Estimates from a network trained on simulations for materials that may not exist (not simulated directly).

Calculations on NdKP₄O₁₂ (space group P2₁) with ML-r2SCAN yield an average elastic wave velocity vm of 3.6 km s⁻¹.